Estimated by a model fitted to DFT

ML-predicted HSE06 predicts that an extra, interstitial Be atom beside a Te_O substitution in alpha-Al2O3 has a binding energy (positive if they attract) (between neutral defects) of 0.56 eV.

surrogate HSE06 predicts that Al at a Hf site paired with a N atom at an interstitial site in monoclinic HfO2 has a complex binding energy, Al_Hf(-1) + N_i(+3) → Al_Hf–N_i(+2) of 2.76 eV.